Surrogate-model predictions

monoclinic HfO2, Sn occupying one Hf site in the first coordination shell of a single Te atom replacing O by ML-predicted HSE06 (remark: shallow levels aren't counted) → E(0/-2) − E_VBM 4.53 eV